Machine-learning estimates, not calculations

{"compound": "NdHg(111) covered by ZrRh3(111)", "method": "surrogate r²SCAN+rVV10", "work of separation [J/m^2]": 3.2}
{"compound": "ZnSiAs2(101) covered by SiGe(110)", "method": "surrogate r²SCAN+rVV10", "work of separation [J/m^2]": 1.5}